Approximate values from a learned model for materials that may not exist:

At the ML-r2SCAN+rVV10 with HSE06 band edges level, Nb (110) in contact with SrMoO4 (112) shows an n-type Schottky barrier of 0.7 eV.
According to ML-r²SCAN, Sr4MgW2O12 (space group P21/c) (calculated at 300 K) has a phonon thermal conductivity of the isotopically pure crystal of 1.9 W/(m·K).
According to ML-GGA-PBEsol, NaSc3RuO6 (space group P-1) has a B0 of 153 GPa.
According to ML-r2SCAN+rVV10 on a learned potential's paths, indium hopping between interstitial positions in In3GaSb4 (space group P-43m) (ion charge: 3, path: the easiest) has an activation barrier for hopping of 0.7 eV.
At the ML-r²SCAN level, a-SiO2/a-HfO2 (oxide layer: 75% Sm + 25% Sc) (remark: a learned potential made the glass; this method failed a lab check; the HfO2 is largely crystalline) shows a gate threshold voltage shift of -0.42 V.
According to ML-r2SCAN+rVV10, Gd2ZnGeW2NO10 (space group Pm) has a heat of formation of -2.5 eV atom⁻¹.
According to ML-r2SCAN+rVV10, non-crystalline Sn12Ge56Se17S15 (at.%) (remark: a learned potential made the glass) has a density of 4.9 g cm⁻³.
At the ML-r2SCAN+rVV10 level, W(110) on PtCoO2(01−12) (delafossite structure) (remark: this method failed a lab check) shows a reversible work per unit area to separate the interface into two free surfaces of 3.7 J/m2.
At the ML-r²SCAN level, ZnMn4S5 (space group I-4m2) shows a hole effective mass mh* of 2.2 m0.
According to ML-r2SCAN with HSE06 band edges, a nitrogen atom occupying an oxygen lattice site in monoclinic BaSi2O5 (under the most favorable growth conditions for the defect) (remark: further charges may be stable) has a defect formation energy E^f for a mid-gap Fermi level of 2.0 eV.
According to an ML model of a learned potential, amorphous Al43Pd35Y22 oxide has a density of 4.1 g cm⁻³.
According to ML-HSE, Li6Bi7Te14 (space group P-3m1) has an estimated Eg of 0.0 eV.
At the ML-r²SCAN level, pyrochlore Pt2In2O7 shows a G of 111 GPa.
At the ML-r2SCAN with HSE06's shift level, non-crystalline HfO2–Ta2O5–Al2O3–Nb2O5 (69.3 mol% HfO2, 19 mol% Ta2O5, 8.5 mol% Al2O3, 3.3 mol% Nb2O5) (remark: a learned potential made the glass; this method failed a lab check) shows an estimated E_Tauc of 4.7 eV.
At the ML-r2SCAN+rVV10 level, Sc(0001) on N-ended Ta2N(−12−11) (ε-Fe2N structure) (remark: this method failed a lab check) shows a reversible work per unit area to separate the interface into two free surfaces of 3.9 J/m2.
According to ML-r2SCAN+rVV10, NF3·3HF (space group R-3) has a G of 5 GPa.
According to ML-HSE, non-crystalline Si23Se77 (at.%) (remark: a learned potential made the glass) has an estimated electronic gap not counting tail states of 2.7 eV.
At the ML-r2SCAN with HSE06's shift level, amorphous In21Ge15Te64 (remark: a learned potential made the glass; this method failed a lab check) shows an estimated E_Tauc of 0.7 eV.
At the ML-r²SCAN level, a neutral magnesium vacancy in Mg5Au2 (space group Ibam) (Mg-rich conditions) shows a defect formation energy of 1.0 eV.
According to ML-r2SCAN+rVV10, the (001) surface of Hf2ZnN (space group Cmcm) has a surface energy of 2.1 J/m2.
At the ML model of a dielectric-dependent hybrid+SOC level, a La0.5Bi0.5Al0.5Sc0.5O3/Ba0.5Ca0.5SnO3 heterostructure on PbSnO3(001) (remark: this method failed a lab check) shows an Ev(La0.5Bi0.5Al0.5Sc0.5O3) - Ev(Ba0.5Ca0.5SnO3) of 1.3 eV.
At the ML-HSE level, K7Mn8Re2O10F23 (space group Cmmm) shows an estimated Eg of 1.6 eV.
At the ML-r2SCAN+rVV10 with HSE06 band edges level, Fm-3m Cs2ZrCl6(100) on R-3m NaHF2(01-12) shows an Ev(Cs2ZrCl6) - Ev(NaHF2) of 3.0 eV.
According to ML-r2SCAN and r2SCAN+rVV10, C4H16Br3CeO4 (space group P-1) has an optical permittivity ε_opt of 2.7.
According to ML-r2SCAN+rVV10, non-crystalline SnO2-ZrO2 (molar ratio 85:15) (remark: a learned potential made the glass) has a density of 6.4 g cm⁻³.
At the ML-HSE06+SOC level, an Al0.6875Ga0.3125P0.625Sb0.375/In0.0625Al0.1875Ga0.75As heterostructure on InAs(001) (remark: this method failed a lab check) shows an Ec(In0.0625Al0.1875Ga0.75As) - Ec(Al0.6875Ga0.3125P0.625Sb0.375) of -0.3 eV.
At the ML-r2SCAN+rVV10 level, Ni3Sn4 (001) on a GaP (100) substrate (remark: this method failed a lab check) shows a work per unit area to separate the interface into two free surfaces of 1.6 J/m2.
According to ML-r²SCAN, HfTi8SiGeN6 (space group P-6m2) has a bulk resistivity at room temperature of 47 μΩ·cm.
At the ML-r2SCAN+rVV10 level, Li6TeSe2Br18 (space group P4mm) shows a heat of formation of -0.9 eV atom⁻¹.
According to ML-r²SCAN, non-crystalline Bi2O3 (remark: a learned potential made the glass) has a static dielectric constant of 25.
According to ML-r2SCAN+rVV10 with HSE06 band edges, InP (100) with a LiTa3O8 (110) overlayer, lattice match 2 has an Ev(LiTa3O8) - Ev(InP) of -3.7 eV.
According to ML-r²SCAN, Hf2ZrSc4Ti2Ge3As6 (space group R3) has a plasma frequency ωp of 2.7 eV.